All results below come from a machine-learned surrogate that estimates what the named method would give; none is a calculation or measurement. Some random noise has been added.

For a system consisting of the (Bᵢ–V_Te) defect complex in zinc-blende ZnTe, the ML-estimated HSE06 E_bind (neutral defects, energy cost of separating the pair) is 3.0 eV.
The ML-estimated HSE06 result for the binding energy E_b (energy released on pairing) for neutral pair from neutral constituents of the In-C pair (In_Ce–C_i) in fluorite CeO2 is 2.00 eV.
The ML-estimated HSE06 value of the binding energy E_b (neutral pair from neutral constituents, positive means attraction) for interstitial C next to interstitial Cl in ZnTe (F-43m) is 1.59 eV.
When C on O's site next to Mn on Zn's site in wurtzite ZnO (P63mc) is treated with ML-estimated HSE06, the association energy (energy released on pairing) for neutral defects is about 3.8 eV.
The ML-estimated HSE06 functional places the pairing energy for neutral defects (isolated defects minus complex) for a nearest-neighbor C(i)–Mn(i) pair in rhombohedral lanthanum aluminum oxide at about 4.7 eV.
At the ML-estimated HSE06 level, the E_b for neutral pair from neutral constituents (> 0 is attractive) for a zirconium–gold defect pair (Zr_B–Auᵢ) in BN (boron nitride) (#216) is about 4.3 eV.
Based on ML-estimated HSE06, the binding energy (positive if they attract) (between neutral defects) for As on C's site next to interstitial O in 3C-SiC (F-43m) is estimated at 1.8 eV.
For a Sb vacancy defect complexed with a Li interstitial defect in GaSb (gallium antimonide), ML-estimated HSE06 gives the Eb (positive = bound) for neutral pair from neutral constituents as 0.9 eV.
For the Ni<sub>Al</sub>–Sr<sub>La</sub> center in rhombohedral perovskite lanthanum aluminum oxide, the pair binding energy for neutral pair from neutral constituents (> 0 is attractive) at the ML-estimated HSE06 level of theory is about 0.12 eV.
Turning to the Zr–Nb complex (Zr_i–Nb_i) in B3 AlAs, the ML-estimated HSE06 pairing energy (neutral pair from neutral constituents, energy cost of separating the pair) amounts to 1.9 eV.
